Estimates from a network trained on simulations

Crystal	Symmetry	Case	Theory	4ph percentage of the scattering rate of heat-carrying modes
V2SiO4	Pnma, no. 62	at a temperature of 300 K	ML-DFT-r2SCAN	3.35